Machine-learning estimates, not calculations

We ran ML-r2SCAN+rVV10 on the interface between Au (001) and Y2SiO5 (001) (remark: this method failed a lab check: a work of adhesion's change between two substrates) and found that its work of separation is 0.9 J m-2. We ran ML-r2SCAN+rVV10 on a TaO2 (101) [P4_2/mnm]/NbGa3 (101) [I4/mmm] stack and found that its work of separation is 2.33 J m-2. We ran ML-r2SCAN+rVV10 on a CuInSe2 (101) [I-42d]/MgH2 (110) [P4_2/mnm] stack and found that its work of separation is 0.87 J m-2. When a WC (11-20) [P-6m2]/Mg4Ta2O9 (0001) [P-3c1] stack is calculated with ML-r2SCAN+rVV10 (remark: this method failed a lab check: work of separation), the work of separation is 1.51 J m-2. We ran ML-r2SCAN+rVV10 on the interface between TiN (001) and PtCoO2 (11−20) (remark: this method has passed no lab check, and failed one on pairs that react) and found that its work of separation is 2.21 J m-2. When a Ta5B6 (010) [Cmmm]/Ni2Si (100) [Pnma] stack is calculated with ML-r2SCAN+rVV10, the work of separation is 5.19 J m-2. We ran ML-r2SCAN+rVV10 on a Bi (0001) [R-3m]/TaB2 (10-11) [P6/mmm] stack and found that its work of separation is 0.87 J m-2. We ran ML-r2SCAN+rVV10 on P63/mmc Ru(10-10) on P6/mmm MgB2(10-11) and found that its work of separation is 4.12 J m-2. We ran ML-r2SCAN+rVV10 on a Cr2AlC (0001) [P6_3/mmc]/Hf3Al3C5 (0001) [P6_3/mmc] stack and found that its work of separation is 3.76 J m-2. We ran ML-r2SCAN+rVV10 on a NiSb2 (010) [Pnnm]/NbAs (103) [I4_1md] stack and found that its work of separation is 1.27 J m-2. We ran ML-r2SCAN+rVV10 on an Y2BiO2 (001) [I4/mmm]/V (110) [Im-3m] stack and found that its work of separation is 2.88 J m-2. When the interface between Cu (111) and LiGaO2 (010) is calculated with ML-r2SCAN+rVV10 (remark: this method failed a lab check: a work of adhesion's change between two substrates), the work of separation is 1.29 J m-2. We ran ML-r2SCAN+rVV10 on a SiO2 (01-11) [P3_221]/ScAlN2 (110) [Pmc2_1] [wurtzite (10-10)] stack and found that its work of separation is 1.96 J m-2. We ran ML-r2SCAN+rVV10 on a Ti3Al (0001) [P6_3/mmc]/Na2O (111) [Fm-3m] stack (remark: this method failed a lab check: work of separation) and found that its work of separation is 0.55 J m-2. We ran ML-r2SCAN+rVV10 on a ZrC (100) [Fm-3m]/Nb3S4 (10-10) [P6_3/m] stack and found that its work of separation is 1.81 J m-2. We ran ML-r2SCAN+rVV10 on Pnnm CuSe2(010) on P42/nmc ZrO2(100) (remark: this method failed a lab check: work of separation) and found that its work of separation is 0.64 J m-2. We ran ML-r2SCAN+rVV10 on the interface between Cu (111) and Ta2Si (112) (remark: this method has passed no lab check, and failed one on pairs that react) and found that its work of separation is 3.53 J m-2. When a KN3 (112) [I4/mcm]/Sn2S3 (001) [Pnma] stack is calculated with ML-r2SCAN+rVV10, the work of separation is 0.28 J m-2. When a ThN (100) [Fm-3m]/Re (10-11) [P6_3/mmc] stack is calculated with ML-r2SCAN+rVV10, the work of separation is 2.98 J m-2. We ran ML-r2SCAN+rVV10 on a NbGa3 (112) [I4/mmm]/NiSi (001) [Pnma] stack and found that its work of separation is 2.82 J m-2. When P42/nmc Nb4O5(100) on Fm-3m HgF2(110) is calculated with ML-r2SCAN+rVV10 (remark: this method failed a lab check: work of separation), the work of separation is 4.6 J m-2. When Cmcm ZrSi2(001) on Fm-3m La(111) is calculated with ML-r2SCAN+rVV10, the work of separation is 2.65 J m-2. When an YGe (001) [Cmcm]/ThN (111) [Fm-3m] stack is calculated with ML-r2SCAN+rVV10, the work of separation is 1.87 J m-2. When Fd-3m ZrW2(110) on P63/mmc Ti2AlC(0001) is calculated with ML-r2SCAN+rVV10, the work of separation is 4.33 J m-2. We ran ML-r2SCAN+rVV10 on a NaHoS2 (10-14) [R-3m]/Pr2O2S (01-11) [P-3m1] stack and found that its work of separation is 1.11 J m-2. When a Mo3Al2C (110) [P4_132]/Er (0001) [P6_3/mmc] stack is calculated with ML-r2SCAN+rVV10, the work of separation is 3.63 J m-2. We ran ML-r2SCAN+rVV10 on a BaNbO3 (100) [Pm-3m]/CoGa3 (100) [P4_2/mnm] stack and found that its work of separation is 1.78 J m-2. When Pnnm InS(010) on F-43m AlAs(110) is calculated with ML-r2SCAN+rVV10, the work of separation is 1.33 J m-2. When an Ag3Sn (021) [Pmmn]/V2AlC (0001) [P6_3/mmc] stack is calculated with ML-r2SCAN+rVV10, the work of separation is 3.5 J m-2. We ran ML-r2SCAN+rVV10 on a Hf2Si (211) [I4/mcm]/TiAl3 (101) [I4/mmm] stack and found that its work of separation is 3.37 J m-2. When a Co (0001) [P6_3/mmc]/SeO2 (100) [P4_2/mbc] stack is calculated with ML-r2SCAN+rVV10 (remark: this method failed a lab check: work of separation), the work of separation is 1.12 J m-2. When a MnGa (001) [P4/mmm]/NbRuSb (100) [F-43m] stack is calculated with ML-r2SCAN+rVV10 (remark: this method failed a lab check: work of separation), the work of separation is 3.02 J m-2.